Neural-network predictions for real and hypothetical materials (not first-principles results).

crystal & symmetry & case & theory & remark & result \\
\hline
VP4 on Si(110) & - & - & ML-r²SCAN with HSE06 band edges & this method failed a lab check & n-type barrier height 0.36 eV \\
a-(HfO2)0.813(La2O3)0.07(SiO2)0.075(BaO)0.043 & - & - & ML-r²SCAN+rVV10 & a learned potential made the glass & formation energy per atom -3.69 eV atom⁻¹ \\
ZrCo4B4 (11-20) & R3, rhombohedral & - & ML-r²SCAN & - & electron work function 4.30 eV \\
Al & I4/mmm & dilute Cu solute & ML-r²SCAN & - & impurity solution energy relative to its pure element 0.01 eV \\
Tm2ZnCdCu4 & Fm-3m, cubic & - & ML-r²SCAN & 4f levels left out & estimated energy gap 0.00 eV \\
GdAgO2 & P6_3/mmc, hexagonal & - & ML-GGA-PBEsol & - & electronic contribution to the dielectric constant 5.05 \\
CuSrVO4 & Cmcm, orthorhombic & point defect v_V, at the allowed chemical potentials that minimize its formation energy & ML-r²SCAN with HSE06 band edges & further charges may be stable & E_form (EF at midgap) 1.96 eV \\
Bi2Ge2O7 & Fd-3m, cubic & point defect V_O[0], O-rich growth conditions & ML-r²SCAN & - & energy of formation 3.67 eV \\
amorphous Al59Ti41 at 2.591 g/cm³ & - & - & ML-r²SCAN & a learned potential made the glass & zero-frequency dielectric constant 17.0 \\
NpSnF6 & Fm-3m & - & ML-r²SCAN & - & effective mass of a hole (m*h) 2.81 m0 \\
ZrIr4Sn6 & I-42m & - & ML-r²SCAN & - & formation energy from the elements -0.36 eV atom⁻¹ \\
SmInS3 & Pmc2_1, orthorhombic & point defect V_S[0], S-rich growth conditions & ML-r²SCAN & - & energy of formation 2.27 eV \\
Fm-3m YSb(100) on Fm-3m GeTe(100) & - & - & ML-r²SCAN+rVV10 & this method failed a lab check & ideal work of separation 0.75 J/m^2 \\
C22H22Cl2Se2 & P-1, triclinic & - & ML-r²SCAN+rVV10 & - & effective mass of a hole (m*h) 6.0 m0 \\
MgInVO4 & P4_1, tetragonal & - & ML-PBEsol+U & - & static dielectric constant ε0 11.9 \\
WNiIr & Imm2, orthorhombic & - & ML-r²SCAN & - & intraband plasma frequency 5.52 eV \\